Compound	Symmetry	Theory	r2SCAN band gap before spin-orbit correction [eV]
Cs2ScBr5	P4/mmm	ML-r2SCAN	3.23